1. Mg<sub>9</sub>In<sub>2</sub>Ni [P4/mmm, No. 123]: ML-DFT-r2SCAN cohesive energy 2.10 eV/atom
2. V<sub>8</sub>O [I4/mmm, No. 139]: ML-DFT-r2SCAN cohesive energy 5.03 eV/atom
3. Ti<sub>19</sub>Ga<sub>7</sub>GeBiC<sub>10</sub> [R-3m, No. 166]: ML-DFT-r2SCAN cohesive energy 5.88 eV/atom
4. Pd3Cu [P-3m1]: ML-DFT-r2SCAN cohesive energy 4.11 eV/atom
5. Ba<sub>6</sub>AuGe<sub>2</sub> [P-62m, No. 189]: ML-DFT-r2SCAN cohesive energy 3.16 eV/atom
6. LiCuS [Pnma, No. 62]: ML-DFT-r2SCAN cohesive energy 3.64 eV/atom
7. Mo3Re [Fm-3m]: ML-DFT-r2SCAN cohesive energy 6.18 eV/atom
8. NaPt<sub>3</sub>P [P6/mmm, No. 191]: ML-DFT-r2SCAN cohesive energy 4.81 eV/atom
9. Ga<sub>2</sub>BiO [I4<sub>1</sub>/amd, No. 141]: ML-r²SCAN+rVV10 cohesive energy 3.43 eV/atom
10. TlKSrF<sub>6</sub> [Pnma, No. 62]: ML-DFT-r2SCAN cohesive energy 4.12 eV/atom
11. Ba<sub>5</sub>Ta<sub>2</sub>O<sub>9</sub>(O<sub>2</sub>) [Cmcm, No. 63]: ML-DFT-r2SCAN cohesive energy 6.22 eV/atom
12. Ca2NiGe3 [Pmmn]: ML-DFT-r2SCAN cohesive energy 4.02 eV/atom
13. GeNb<sub>4</sub>Se<sub>4</sub>S<sub>4</sub> [P1, No. 1]: ML-DFT-r2SCAN cohesive energy 5.02 eV/atom
14. ZrTaFe<sub>6</sub>Sb<sub>3</sub> [I4/mmm, No. 139]: ML-DFT-r2SCAN cohesive energy 4.53 eV/atom
15. La4Au3Ge [I4/mmm]: ML-DFT-r2SCAN cohesive energy 4.58 eV/atom
16. LaMnFeSb<sub>2</sub> [I-4m2, No. 119]: ML-DFT-r2SCAN cohesive energy 3.94 eV/atom
17. TiBSi<sub>4</sub> [C2/m, No. 12]: ML-DFT-r2SCAN cohesive energy 5.09 eV/atom
18. Ca2MgAg2 [P4/mbm]: ML-DFT-r2SCAN cohesive energy 2.57 eV/atom
19. KIn<sub>12</sub>Bi<sub>4</sub> [C2/m, No. 12]: ML-r²SCAN+rVV10 cohesive energy 2.56 eV/atom
20. Ba<sub>21</sub>Ca<sub>3</sub>Rh<sub>8</sub>N<sub>24</sub> [Ibam, No. 72]: ML-DFT-r2SCAN cohesive energy 4.33 eV/atom
21. CsUSbO6 [P41]: ML-DFT-r2SCAN cohesive energy 5.34 eV/atom
22. IrMo<sub>2</sub>O<sub>8</sub> [P2<sub>1</sub>3, No. 198]: ML-DFT-r2SCAN cohesive energy 5.40 eV/atom
23. CuInAlTe<sub>4</sub> [P2/m, No. 10]: ML-r²SCAN+rVV10 cohesive energy 3.23 eV/atom
24. Sr<sub>2</sub>NiIr<sub>3</sub>Sn<sub>4</sub> [P-4m2, No. 115]: ML-DFT-r2SCAN cohesive energy 4.72 eV/atom